Crystal & Space group & System & Theory & Remark & Result \\
\hline
HfAg₂SiO₅ & Cmcm & - & ML-r2SCAN meta-GGA & - & mh* 3.02 m0 \\
glassy Se₀.₅₆Si₀.₃₈Ge₀.₀₆ & - & - & ML-r2SCAN+rVV10 & a learned potential made the glass & E 22.0 GPa \\
Be₂SiO₄ & I4̄ & O vacancy diffusion, ion charge: -2, path: the easiest & ML-r2SCAN on a learned potential's paths & - & migration energy ΔEm 1.64 eV \\
Ga₂Ta₃TiC₂ & P3m1 & - & ML-r2SCAN meta-GGA & - & plasma energy ħω_p 4.01 eV \\